{"compound": "PtSiIn₂S₄", "space_group": "#121", "method": "ML-r2SCAN+rVV10", "mean vibrational frequency [cm^-1]": 213}
{"compound": "Sc₅B₆", "space_group": "#193", "method": "ML-r2SCAN", "mean vibrational frequency [cm^-1]": 405}
{"compound": "K₂HfO₃", "space_group": "#62", "method": "ML-r2SCAN", "mean vibrational frequency [cm^-1]": 269}
{"compound": "Ba₃Ti₄MnV₂Zn₂O₂₁", "space_group": "#40", "method": "ML-r2SCAN", "mean vibrational frequency [cm^-1]": 361}
{"compound": "NaReSiTe₂O₄", "space_group": "#12", "method": "ML-r2SCAN", "mean vibrational frequency [cm^-1]": 331}
{"compound": "Co2(PO4)Cl", "space_group": "P21/m", "method": "ML-r2SCAN+U", "mean vibrational frequency [cm^-1]": 411}
{"compound": "BaGeAs₂O₈", "space_group": "#14", "method": "ML-r2SCAN+U", "mean vibrational frequency [cm^-1]": 404}
{"compound": "Bi₁₂FeO₂₀", "space_group": "#23", "method": "ML-r2SCAN+U", "mean vibrational frequency [cm^-1]": 258}
{"compound": "SrHo4S7", "space_group": "P21/c", "method": "ML-r2SCAN", "mean vibrational frequency [cm^-1]": 180}
{"compound": "MgSnSbAs", "space_group": "#9", "method": "ML-r2SCAN+rVV10", "mean vibrational frequency [cm^-1]": 157}
{"compound": "BaCs(SO3)2", "space_group": "C2/c", "method": "ML-r2SCAN", "mean vibrational frequency [cm^-1]": 391}
{"compound": "La₂Th₂N₃O₃", "space_group": "#18", "method": "ML-r2SCAN", "mean vibrational frequency [cm^-1]": 271}
{"compound": "BaGa₄Se₇", "space_group": "#31", "method": "ML-r2SCAN", "mean vibrational frequency [cm^-1]": 147}
{"compound": "Cs₂TaO₄", "space_group": "#62", "method": "ML-r2SCAN+U", "mean vibrational frequency [cm^-1]": 261}
{"compound": "LaMg₂NbN₄", "space_group": "#152", "method": "ML-r2SCAN", "mean vibrational frequency [cm^-1]": 363}
{"compound": "YPd₅P₂", "space_group": "#71", "method": "ML-r2SCAN", "mean vibrational frequency [cm^-1]": 162}
{"compound": "MgGaON", "space_group": "#29", "method": "ML-r2SCAN", "mean vibrational frequency [cm^-1]": 408}
{"compound": "low-temperature Mn₄Al₁₁", "method": "ML-r2SCAN", "mean vibrational frequency [cm^-1]": 258}
{"compound": "Sc₂GeO₅", "space_group": "#2", "method": "ML-r2SCAN", "mean vibrational frequency [cm^-1]": 395}
{"compound": "Ca₄NiO₅", "space_group": "#12", "method": "ML-r2SCAN+U", "mean vibrational frequency [cm^-1]": 298}
{"compound": "BeMgSnO₄", "space_group": "#74", "method": "ML-r2SCAN+U", "mean vibrational frequency [cm^-1]": 442}
{"compound": "Y₃PbO₆", "space_group": "#10", "method": "ML-r2SCAN", "mean vibrational frequency [cm^-1]": 290}
{"compound": "Mn₂SeS₆", "space_group": "#12", "method": "ML-r2SCAN+rVV10", "mean vibrational frequency [cm^-1]": 236}
{"compound": "CuBTe₃", "space_group": "#12", "method": "ML-r2SCAN+rVV10", "mean vibrational frequency [cm^-1]": 196}